Q: What does ML-DFT (r2SCAN) give for B2NbPd9 [P4/mmm, no. 123]?
A: The volume per atom is 13.7 Å³ per atom.

Q: What does ML-r2SCAN0 give for Ni8WO4(SO4)7 [Cmm2, no. 35]?
A: The volume per atom is 11.6 Å³ per atom.